Estimated by a model fitted to DFT

Q: What does ML-r²SCAN+rVV10 give for Pm3̄m TaIr₃ (100)/Im3̄m Li (100)?
A: The work per unit area to separate the interface into two free surfaces is 3.35 J m-2.

Task: estimate the ML-r²SCAN+rVV10 result for F4̄3m InAs (110)/Pm3̄m Mg₃NF₃ (100).
Answer: work per unit area to separate the interface into two free surfaces 0.51 J m-2

Q: What does ML-r²SCAN+rVV10 give for P6₃/mmc Zr₃Al₃C₅ (0001)/P6̄m2 ZrTe (101̄1)?
A: The work per unit area to separate the interface into two free surfaces is 2.07 J m-2.

Q: What does ML-r²SCAN+rVV10 give for Pmmn RuB₂ (110)/Pnma Bi₂S₃ (100) (remark: this method failed a lab check: work of separation)?
A: The work per unit area to separate the interface into two free surfaces is 1.09 J m-2.

Q: What does ML-r²SCAN+rVV10 give for R32 Ni₃Se₂ (112̄0)/P4mm PbTiO₃ (210) (remark: this method failed a lab check: work of separation)?
A: The work per unit area to separate the interface into two free surfaces is 1.68 J m-2.

Task: estimate the ML-r²SCAN+rVV10 result for the Al (111)/LiYF₄ (112) interface (remark: this method failed a lab check: a work of adhesion's change between two substrates).
Answer: reversible work per unit area to separate the interface into two free surfaces 0.37 J m-2

Q: What does ML-r²SCAN+rVV10 give for Fddd TiGe₂ (010)/Pnma SrCO₃ (100) (remark: this method failed a lab check: work of separation)?
A: The work per unit area to separate the interface into two free surfaces is 0.87 J m-2.

Q: What does ML-r²SCAN+rVV10 give for I4/m Ti₅Te₄ (110)/P3̄1m Ta₂N (101̄0)?
A: The work per unit area to separate the interface into two free surfaces is 2.26 J m-2.

Task: estimate the ML-r²SCAN+rVV10 result for Cmcm CaPtO3(011) on Fm-3m SrSe(100).
Answer: work per unit area to separate the interface into two free surfaces 1.18 J m-2

Task: estimate the ML-r²SCAN+rVV10 result for Fm3̄m ScB₁₂ (110)/Fm3̄m PbF₂ (110) (remark: this method failed a lab check: work of separation).
Answer: work per unit area to separate the interface into two free surfaces 1.43 J m-2

Q: What does ML-r²SCAN+rVV10 give for P6/mmm NbAu₂ (112̄0)/Fd3̄m SrPd₂ (110)?
A: The work per unit area to separate the interface into two free surfaces is 2.94 J m-2.

Task: estimate the ML-r²SCAN+rVV10 result for P4/nmm ZrSiS (001)/P6₄22 TaSi₂ (101̄1).
Answer: work per unit area to separate the interface into two free surfaces 1.09 J m-2

Task: estimate the ML-r²SCAN+rVV10 result for Pnnm Ti₂Se (100)/I4/mmm Ba₂HfS₄ (001) (remark: this method failed a lab check: work of separation).
Answer: work per unit area to separate the interface into two free surfaces 1.21 J m-2

Q: What does ML-r²SCAN+rVV10 give for P6/mmm VB₂ (101̄1)/Fm3̄m ZrN (100)?
A: The work per unit area to separate the interface into two free surfaces is 2.12 J m-2.

Q: What does ML-r²SCAN+rVV10 give for the Li (110)/LaAlO₃ (112̄0) interface (remark: this method failed a lab check: a work of adhesion's change between two substrates)?
A: The reversible work per unit area to separate the interface into two free surfaces is 1.31 J m-2.

Q: What does ML-r²SCAN+rVV10 give for the Al (001)/Mo₅Si₃ (101) interface (remark: this method has passed no lab check, and failed one on pairs that react)?
A: The reversible work per unit area to separate the interface into two free surfaces is 3.34 J m-2.

Task: estimate the ML-r²SCAN+rVV10 result for the Al (001)/CaCO₃ (101̄4) interface (remark: this method failed a lab check: a work of adhesion's change between two substrates).
Answer: reversible work per unit area to separate the interface into two free surfaces 0.53 J m-2

Q: What does ML-r²SCAN+rVV10 give for Pbcn W₂C (010)/I4̄2d AgAlSe₂ (101) (remark: this method failed a lab check: work of separation)?
A: The work per unit area to separate the interface into two free surfaces is 2.32 J m-2.

Q: What does ML-r²SCAN+rVV10 give for Fm3̄m NbN (100)/Fm3̄m ErAs (100)?
A: The work per unit area to separate the interface into two free surfaces is 1.5 J m-2.

Q: What does ML-r²SCAN+rVV10 give for Fm3̄m Co (111)/P6₃mc ZnS (0001)A (remark: this method failed a lab check: work of separation)?
A: The work per unit area to separate the interface into two free surfaces is 1.53 J m-2.

Task: estimate the ML-r²SCAN+rVV10 result for Fm3̄m SrF₂ (111)/Fm3̄m TbN (100).
Answer: work per unit area to separate the interface into two free surfaces 0.61 J m-2

Task: estimate the ML-r²SCAN+rVV10 result for R3̄m KSmS₂ (0001)/I4̄2d CuAlS₂ (110).
Answer: work per unit area to separate the interface into two free surfaces 0.26 J m-2

Task: estimate the ML-r²SCAN+rVV10 result for Fddd TiGe2(001) on P-3m1 Mg3Sb2(10-11) (remark: this method failed a lab check: work of separation).
Answer: work per unit area to separate the interface into two free surfaces 1.07 J m-2

Task: estimate the ML-r²SCAN+rVV10 result for Fddd TiGe₂ (001)/R32 Ni₃Se₂ (101̄1).
Answer: work per unit area to separate the interface into two free surfaces 1.81 J m-2